Properties predicted by machine learning for known or invented materials (not first-principles results)

crystal & functional & remark & result \\
\hline
hexagonal MoTe2(0001) covered by MnS(100), coincidence cell 2 & ML-r²SCAN+rVV10 with HSE06 band edges & - & valence band discontinuity ΔEv (positive if higher in MnS) -0.05 eV \\
Ag2BaS2(0001) covered by LiBr(100) & ML-r²SCAN+rVV10 with HSE06 band edges & - & valence band discontinuity ΔEv (positive if higher in LiBr) -1.71 eV \\
AlInP2(001) [zincblende (100)] covered by Zn3P2(100), coincidence cell 3 & ML-r²SCAN+rVV10 with HSE06 band edges & - & valence band discontinuity ΔEv (positive if higher in Zn3P2) 0.73 eV \\
Ba2ZrO4(001) covered by LiF(100), coincidence cell 2 & ML-r²SCAN+rVV10 with HSE06 band edges & - & valence band discontinuity ΔEv (positive if higher in LiF) -3.89 eV \\
Sm2O2Se(01-11) covered by BaMg2Bi2(10-11) & ML-r²SCAN+rVV10 with HSE06 band edges & 4f levels left out & valence band discontinuity ΔEv (positive if higher in BaMg2Bi2) 2.09 eV \\
MgGeAs2(110) covered by LiCl(100) & ML-r²SCAN+rVV10 with HSE06 band edges & - & valence band discontinuity ΔEv (positive if higher in LiCl) -3.50 eV \\
CaSe(100) covered by TlSbTe2(10-14) & ML-r²SCAN+rVV10 with HSE06 band edges & - & valence band discontinuity ΔEv (positive if higher in TlSbTe2) 1.17 eV \\
R-3m Bi2Te3(0001) on P4/mmm Ca3BN3(110) & ML-r²SCAN+rVV10 with HSE06 band edges & - & valence band discontinuity ΔEv (positive if higher in Bi2Te3) -0.88 eV \\
I4/mmm Dy2O2Te(103) on F-43m VFeSb(110) & ML-r²SCAN+rVV10 with HSE06 band edges & 4f levels left out & valence band discontinuity ΔEv (positive if higher in Dy2O2Te) -0.43 eV \\
PbS(110) covered by LaCuOSe(102) & ML-r²SCAN+rVV10 with HSE06 band edges & - & valence band discontinuity ΔEv (positive if higher in LaCuOSe) 0.09 eV \\
Cu3NbSe4(100) covered by CaZnF4(112) & ML-r²SCAN+rVV10 with HSE06 band edges & - & valence band discontinuity ΔEv (positive if higher in CaZnF4) -4.61 eV \\
monoclinic HfZrO4(001) [ferroelectric hafnia (100)] covered by RbHoO2(10-14) & ML-r²SCAN+rVV10 with HSE06 band edges & 4f levels left out & valence band discontinuity ΔEv (positive if higher in RbHoO2) 0.76 eV \\